Estimates, from a fitted model

ML-estimated Debye temperature [K]
Nb<sub>2</sub>FeB<sub>2</sub> | 647
Nb<sub>0.14</sub>Ti<sub>0.86</sub>Se<sub>2</sub> | 231
La0.96Sc0.04Cu0.97Sb2 [P4/nmm] | 232
Nb<sub>0.38</sub>Hf<sub>0.62</sub> | 158
PrNi<sub>0.79</sub>Bi<sub>1.782</sub>Sb<sub>0.198</sub> | 191
VPIr | 414
La<sub>8</sub>Zr<sub>6</sub>Nb<sub>2</sub>O<sub>29</sub> | 460
Lu<sub>0.27</sub>Sc<sub>0.73</sub>MnSi | 432
Ba0.24Sr0.76Pb3 | 133
CoCdCu<sub>4</sub> | 293
orthorhombic Gd<sub>3</sub>B<sub>7</sub>W [Cmcm, no. 63] | 514
RbSmCdTe<sub>3</sub> | 144
CuGeSe<sub>2</sub> | 240
C<sub>2</sub>Pt<sub>2</sub>Yb | 225
CeAl<sub>5</sub>Rh | 415
AlCdPSe | 288